Crystal & Space group & Theory & Predicted energy gap [eV] \\
\hline
monoclinic Mo$_4$N$_5$Y & P2/c & ML-r²SCAN & 0.00 \\
orthorhombic Ga$_5$SrZn$_2$ & Immm & ML-r²SCAN & 0.00 \\
rhombohedral As$_3$Br$_4$PSr$_8$ & R$\bar{3}$m & ML-r²SCAN+rVV10 & 1.64 \\
orthorhombic BaGa$_2$Pt$_2$ & Fddd & ML-r²SCAN & 0.00 \\